# Learned estimates of DFT results for real and hypothetical materials

Q: What does ML-r²SCAN give for GeC (space group #186)?
A: The m$_{pol}$ (holes) is 0.8 m_0.

Q: What does ML-r2SCAN+rVV10 give for BaTi$_4$Se$_8$ (space group #166)?
A: The total solar absorptance of an opaque surface is 68 %.

Task: estimate the ML-r2SCAN+rVV10 result for RaTeS$_2$ (space group #44).
Answer: hole effective mass along c 1.1 m_0

Q: What does ML-r²SCAN give for Sr2ZnGe3 (space group Fmmm)?
A: The Debye temperature (Θ$_D$) is 307 K.

Task: estimate the ML-r²SCAN result for K$_2$ZrF$_6$ (space group #164).
Answer: pressure coefficient of the band gap dE_g/dP -5 meV/GPa

Q: What does ML-r²SCAN give for TaAg$_2$RuO$_7$ (space group #15)?
A: The highest plasma frequency ω$_p$ in any direction is 1.4 eV.

Task: estimate the ML-r²SCAN result for Sc$_3$Tl$_2$AgB$_6$F$_{30}$ (space group #1).
Answer: predicted minimum direct band gap with spin-orbit coupling 4.3 eV

Task: estimate the ML-r2SCAN+rVV10 result for K2SrSiAs5 (space group C2) (at 300 K).
Answer: phonon thermal diffusivity D$_{ph}$ 0.6 mm²/s